crystal & functional & remark & W_sep [J m⁻²] \\
\hline
I4/mcm CuAl2 (110)/F-43m ZnS (100) & ML-r2SCAN+rVV10 & this method failed a lab check & 1.2 \\
Fm-3m SrF2 (111)/Fm-3m Rh (111) & ML-r2SCAN+rVV10 & this method failed a lab check & 0.8 \\